Values estimated by a neural network for known or invented materials (not calculations).

ML-HSE06 run on NiCaB12O8N8 (space group No. 5) finished: predicted E_gap = 3.70 eV